Estimates from a network trained on simulations (not simulated directly).

## Nb₂MgO₆ (111) in P2₁/c
ML-r2SCAN+U+rVV10 results
E_surf: 1.19 J/m^2

## Ti30Al2Ga3P5 in P3m1, (11-22) surface
ML-r²SCAN results
E_surf: 2.03 J/m^2